Formula; Symmetry; Method; Cohesive energy [eV/atom]
tetragonal GaV₄C₂S; P4/mmm, #123; ML-r2SCAN; 5.6